Estimates, from a fitted model

compound | ML-estimated volume per atom V₀ [Å³/atom]
Ag₄Dy₄K₂Se₉ (C2/m, #12) | 25.5
AsBrO | 22.8
SnH6Au2C6O4 | 12.64
P4/mnc Tl4ZnI6 | 37.7
Ga₄AlH₂₀N | 12.23
Si₅P₂ (C2/c, #15) | 18.87
Ba₃P₆Si₄O₂₆ | 12.26
Te6PH6BrO3 | 20.3
TeH₉O₃Se₂F₅ | 11.78
PdNa₂N₂O₄F₂ | 13.75
NaCr2FeH4O10 | 11.22
LiPdCl6 | 22.8
Sn₃PtCa₄O₁₂ | 12.24
Ca₄P₇Ir₇.₅₂Co₀.₄₈ | 17.14
Nd₆Ga₂Er₂S₁₅ | 22.2
GaTlBr₄ | 33.9